Output of a DFT surrogate for known or invented materials

Calculations on Hf5Nb5Cr8Ag2 (Pc) with ML-hybrid DFT (HSE06) yield a predicted E_gap of 0.0 eV.
With ML-DD-r2SCANH with spin-orbit coupling, we obtain for CuAl3P2Te2 (P-4m2) a predicted E_gap of 1.4 eV.
With ML-hybrid DFT (HSE06), we obtain for TiMnRuSn (I-4m2) a predicted E_gap of 0.0 eV.
Calculations on ZrTi2Pt4Sb4 (I-42m) with ML-GW (G0W0 from r2SCAN) yield a predicted E_gap of 1.2 eV.